According to ML-r2SCAN+U, Zn3Cr4(PO4)6 (space group P-1) has a saturation magnetization of 0.009 T.